Estimates for ideal, clean interfaces

compound & method & work of separation [J/m²] \\
\hline
tetragonal CuAl$_{2}$(101) grown on tetragonal Gd$_{2}$BiO$_{2}$(001) & ML-estimated r2SCAN+rVV10 & 2.02 \\